Calculated results with some random noise added

At the approximate hybrid DFT (HSE06) level, a nearest-neighbor O<sub>N</sub>–O<sub>N</sub> pair in h-BN shows a binding energy of the complex ((O<sub>N</sub>–O<sub>N</sub>)<sup>2+</sup> formed from O<sub>N</sub><sup>+</sup> + O<sub>N</sub><sup>+</sup>, energy cost of separating the pair) of -1.37 eV.

According to approximate hybrid DFT (HSE06), a nearest-neighbor In<sub>Ge</sub>–Li<sub>i</sub> pair in Ge has a binding energy of the complex (neutral defects, energy cost of separating the pair) of 1.29 eV.

At the approximate hybrid DFT (HSE06) level, a nearest-neighbor H<sub>i</sub>–N<sub>i</sub> pair in Si shows a binding energy of the complex ((H<sub>i</sub>–N<sub>i</sub>)<sup>0</sup> formed from H<sub>i</sub><sup>+</sup> + N<sub>i</sub><sup>-</sup>, energy cost of separating the pair) of 2.75 eV.

According to approximate hybrid DFT (HSE06), a nearest-neighbor Si<sub>Al</sub>–V<sub>Al</sub> pair in AlN (remark: v_Al can rearrange into a lower defect) has a binding energy of the complex ((Si<sub>Al</sub>–V<sub>Al</sub>)<sup>2-</sup> formed from Si<sub>Al</sub><sup>+</sup> + V<sub>Al</sub><sup>3-</sup>, energy cost of separating the pair) of 1.46 eV.

According to approximate hybrid DFT (HSE06), a nearest-neighbor F<sub>O</sub>–Hf<sub>In</sub> pair in InGaZnO<sub>4</sub> [P2/m, monoclinic] (an ordered alloy) has a binding energy of the complex ((F<sub>O</sub>–Hf<sub>In</sub>)<sup>2+</sup> formed from F<sub>O</sub><sup>+</sup> + Hf<sub>In</sub><sup>+</sup>, energy cost of separating the pair) of -0.5 eV.

At the approximate hybrid DFT (HSE06) level, a nearest-neighbor S<sub>O</sub>–O<sub>i</sub> pair in α-quartz SiO<sub>2</sub> [P3<sub>2</sub>21, trigonal] shows a binding energy of the complex ((S<sub>O</sub>–O<sub>i</sub>)<sup>0</sup> formed from S<sub>O</sub><sup>0</sup> + O<sub>i</sub><sup>0</sup>, energy cost of separating the pair) of 2.75 eV.

At the approximate hybrid DFT (HSE06) level, a nearest-neighbor F<sub>O</sub>–Ti<sub>Ga</sub> pair in monoclinic Ga<sub>2</sub>O<sub>3</sub> shows a binding energy of the complex (neutral defects, energy cost of separating the pair) of -0.4 eV.

According to approximate hybrid DFT (HSE06), a nearest-neighbor Ti<sub>Hf</sub>–V<sub>Hf</sub> pair in hafnon (HfSiO<sub>4</sub>) (remark: the host may rearrange around Ti_Hf–v_Hf(+2); the host may rearrange around v_Hf(+2)) has a binding energy of the complex (E<sub>F</sub> at the VBM, energy cost of separating the pair) of 0.45 eV.

According to approximate hybrid DFT (HSE06), a nearest-neighbor Al<sub>Hf</sub>–Cu<sub>i</sub> pair in monoclinic HfO<sub>2</sub> has a binding energy of the complex ((Al<sub>Hf</sub>–Cu<sub>i</sub>)<sup>2-</sup> formed from Al<sub>Hf</sub><sup>-</sup> + Cu<sub>i</sub><sup>-</sup>, energy cost of separating the pair) of 0.55 eV.

At the approximate hybrid DFT (HSE06) level, a nearest-neighbor C<sub>O</sub>–Mo<sub>In</sub> pair in c-In<sub>2</sub>O<sub>3</sub> (remark: a level of C_O–Mo_In may be missing) shows a binding energy of the complex ((C<sub>O</sub>–Mo<sub>In</sub>)<sup>+</sup> formed from C<sub>O</sub><sup>2+</sup> + Mo<sub>In</sub><sup>+</sup> + 2 e⁻, energy cost of separating the pair) of 2.27 eV.

At the approximate hybrid DFT (HSE06) level, a nearest-neighbor Ag<sub>Cd</sub>–Na<sub>Cd</sub> pair in CdTe shows a binding energy of the complex ((Ag<sub>Cd</sub>–Na<sub>Cd</sub>)<sup>0</sup> formed from Ag<sub>Cd</sub><sup>0</sup> + Na<sub>Cd</sub><sup>-</sup> + h⁺, energy cost of separating the pair) of 0.97 eV.

At the approximate hybrid DFT (HSE06) level, N on O's site next to Sb on Sn's site in rutile SnO2 [P42/mnm] shows a binding energy of the complex (E<sub>F</sub> at the CBM, energy cost of separating the pair) of 0.87 eV.

At the approximate hybrid DFT (HSE06) level, a nearest-neighbor Ga<sub>Al</sub>–Hf<sub>Al</sub> pair in α-Al<sub>2</sub>O<sub>3</sub> shows a binding energy of the complex ((Ga<sub>Al</sub>–Hf<sub>Al</sub>)<sup>-</sup> formed from Ga<sub>Al</sub><sup>0</sup> + Hf<sub>Al</sub><sup>-</sup>, energy cost of separating the pair) of 1.8 eV.

According to approximate hybrid DFT (HSE06), As on Ga's site next to Zn on Ga's site in zinc-blende GaAs [F-43m] has a binding energy of the complex ((As<sub>Ga</sub>–Zn<sub>Ga</sub>)<sup>+</sup> formed from As<sub>Ga</sub><sup>2+</sup> + Zn<sub>Ga</sub><sup>-</sup>, energy cost of separating the pair) of 0.88 eV.

According to approximate hybrid DFT (HSE06), a nearest-neighbor Ga<sub>Si</sub>–Sc<sub>Si</sub> pair in 4H-SiC [P6<sub>3</sub>mc, hexagonal] has a binding energy of the complex (E<sub>F</sub> at the VBM, energy cost of separating the pair) of 0.33 eV.

At the approximate hybrid DFT (HSE06) level, Al on Zr's site next to F on O's site in HfZrO4 [Pc] (an ordered alloy) (remark: the host may rearrange around Al_Zr(+1)) shows a binding energy of the complex (Fermi level at the host's own trapped hole's level, energy cost of separating the pair) of -0.09 eV.

At the approximate hybrid DFT (HSE06) level, a nearest-neighbor Sr<sub>Zr</sub>–Ta<sub>Zr</sub> pair in monoclinic ZrO<sub>2</sub> [P2<sub>1</sub>/c, monoclinic] shows a binding energy of the complex ((Sr<sub>Zr</sub>–Ta<sub>Zr</sub>)<sup>2-</sup> formed from Sr<sub>Zr</sub><sup>2-</sup> + Ta<sub>Zr</sub><sup>0</sup>, energy cost of separating the pair) of 0.22 eV.

According to approximate hybrid DFT (HSE06), Cl on O's site next to N on O's site in Cu2O [Pn-3m] (remark: Cl_O–N_O(-1) has rearranged away from the named sites; Cl_O–N_O can rearrange into a lower defect) has a binding energy of the complex ((Cl<sub>O</sub>–N<sub>O</sub>)<sup>-</sup> formed from Cl<sub>O</sub><sup>0</sup> + N<sub>O</sub><sup>-</sup>, energy cost of separating the pair) of 0.85 eV.

At the approximate hybrid DFT (HSE06) level, a nearest-neighbor C<sub>Ga</sub>–Sc<sub>Ga</sub> pair in GaN shows a binding energy of the complex (neutral defects, energy cost of separating the pair) of 0.52 eV.

At the approximate hybrid DFT (HSE06) level, Al on C's site next to N on C's site in C [Fd-3m] shows a binding energy of the complex (neutral defects, energy cost of separating the pair) of 5.79 eV.

According to approximate hybrid DFT (HSE06), a nearest-neighbor Ga<sub>Ge</sub>–V<sub>O</sub> pair in argutite (GeO<sub>2</sub>) has a binding energy of the complex (E<sub>F</sub> at the VBM, energy cost of separating the pair) of 0.77 eV.

At the approximate hybrid DFT (HSE06) level, a nearest-neighbor Sr<sub>La</sub>–V<sub>La</sub> pair in hexagonal La<sub>2</sub>O<sub>3</sub> [P-3m1, trigonal] shows a binding energy of the complex (E<sub>F</sub> at midgap, energy cost of separating the pair) of -0.16 eV.

At the approximate hybrid DFT (HSE06) level, a nearest-neighbor Zr<sub>Y</sub>–H<sub>i</sub> pair in C-type Y<sub>2</sub>O<sub>3</sub> shows a binding energy of the complex (neutral defects, energy cost of separating the pair) of 3.53 eV.

According to approximate hybrid DFT (HSE06), a nearest-neighbor C<sub>Si</sub>–Hf<sub>Si</sub> pair in beta-Si<sub>3</sub>N<sub>4</sub> has a binding energy of the complex (E<sub>F</sub> at midgap, energy cost of separating the pair) of 0.99 eV.

At the approximate hybrid DFT (HSE06) level, a nearest-neighbor Mo<sub>W</sub>–N<sub>S</sub> pair in 2H-WS<sub>2</sub> shows a binding energy of the complex (E<sub>F</sub> at the CBM, energy cost of separating the pair) of 0.43 eV.

According to approximate hybrid DFT (HSE06), a nearest-neighbor Mg<sub>In</sub>–S<sub>P</sub> pair in InP has a binding energy of the complex (neutral defects, energy cost of separating the pair) of 2.09 eV.

At the approximate hybrid DFT (HSE06) level, Al on Zn's site next to Na on Zn's site in wurtzite ZnO [P63mc] (remark: a level of Na_Zn may be missing) shows a binding energy of the complex (E<sub>F</sub> at midgap, energy cost of separating the pair) of 0.52 eV.

According to approximate hybrid DFT (HSE06), a nearest-neighbor F<sub>O</sub>–V<sub>Ti</sub> pair in rutile TiO<sub>2</sub> [P4<sub>2</sub>/mnm, tetragonal] (remark: sensitive to the host's soft mode; F_O–v_Ti(+2) can rearrange into a lower defect; the host may rearrange around F_O–v_Ti(+2); a lower state of F_O–v_Ti(+2) may be missing; F_O–v_Ti can rearrange into a lower defect; the host may rearrange around v_Ti(0)) has a binding energy of the complex ((F<sub>O</sub>–V<sub>Ti</sub>)<sup>2+</sup> formed from F<sub>O</sub><sup>+</sup> + V<sub>Ti</sub><sup>0</sup> + h⁺, energy cost of separating the pair) of 0.33 eV.